Read every value below as a machine-learned estimate of what the stated method would give, not as a calculation or measurement. Some random noise has been added.

Our surrogate r²SCAN estimate of the relaxed separation energy per unit area for the Pd(111)/Si2N2O(110) (sinoite type) interface after the addition of Cr at a dose of 6.9e14 cm^-2 (remark: not checked against measurements) is about 2.5 J m⁻².
The interfacial work of separation for the Ag(001)/Pd2Si(11-21) (Fe2P type) boundary decorated with 9.4 S atoms per square nanometre (remark: this method has passed no lab check, and failed one on pairs that react), according to surrogate r2SCAN+rVV10, is 1.5 J m⁻².
With surrogate HSE06, the binding energy of the complex for neutral defects (positive means attraction) for H on the Ge site complexed with an interstitial Sc atom (H$_{\mathrm{Ge}}$–Sc$_{\mathrm{i}}$) in zinc-blende Si$_{0.5}$Ge$_{0.5}$ (an ordered alloy) is 3.05 eV.
Next is the Ti–Sr complex (Ti_i–Sr_Al) in alpha-Al2O3, where surrogate HSE06 puts the complex binding energy (positive = bound) for neutral defects at about 6.9 eV.
Within surrogate r²SCAN, the film-substrate work of separation (including relaxation, with the impurity remaining on the surface where it is more stable) for Sb(0001)/Re-terminated ReB2(0001) (rhenium diboride type) with C at 1 monolayer coverage between film and substrate (remark: not checked against measurements) comes to 1.1 J m⁻².
We report the surrogate HSE06 binding energy (positive if they attract) (between neutral defects) for the (C_Be–Na_Be) defect complex in wurtzite beryllia (P6_3mc) as 6.95 eV.
The entry for the Ru_i defect at the interface of Si(001) with an overlayer of NiGa (remark: an idealized interface) records the surrogate r²SCAN dopant segregation energy (best interface site relative to the semiconductor interior, negative if the interface is preferred) as -2.8 eV.
[surrogate r2SCAN+rVV10] The interfacial work of separation for the CuAu(101)/WO3(001) (monoclinic tungsten trioxide type) stack with 0.25 ML of B between the layers (remark: this method failed a lab check: a work of adhesion's change between two substrates) is about 1.1 J m⁻².
The surrogate r²SCAN work of separation (relaxed separated slabs minus the joined interface, per unit area, with the impurity on its preferred side) for the Al(001)/TiSi2(111) (C54 structure) junction incorporating 1.0e15 atoms/cm² of P (remark: not checked against measurements) is 1.0 J m⁻².
Going by surrogate r²SCAN, the interface segregation energy (referenced to the dopant inside the semiconductor, negative if the best interface site attracts it) for one Pd atom in an interstitial position at the Si(111) face beneath a layer of Y3Ge5 (remark: an idealized interface) should be -1.2 eV.
For the binding energy (positive if they attract) (between neutral defects) of a Na_i-La_Si pair in 4H-carborundum (P6_3mc), surrogate HSE06 yields 3.2 eV.
Next is the RuAl(110)/LaAlO3(10-14) (rhombohedral perovskite type) stack with H at a dose of 3.7e14 cm^-2 between the layers (remark: not checked against measurements), where surrogate r²SCAN puts the relaxed separation work (lower of the values for leaving the impurity on the film or on the substrate) at 1.4 J m⁻².
The surrogate HSE06 functional places the binding energy (positive if they attract) (between neutral defects) for zinc-site platinum next to a molybdenum interstitial in zinc telluride (F-43m) at about 1.8 eV.
In the surrogate r2SCAN+rVV10 description of a layer of Sn(100) on a substrate of Li3PO4(110) (lithiophosphate type) with 13.0 atoms/nm² of Mn sandwiched between them (remark: this method failed a lab check: a work of adhesion's change between two substrates), the impurity-modified work of separation is 0.36 J m⁻².
For a tungsten–vacancy defect pair (W(Sr)–V(Sr)) in tetragonal strontium titanate (I4/mcm), surrogate HSE06 gives the complex binding energy for neutral defects (isolated defects minus complex) as about 3.4 eV.
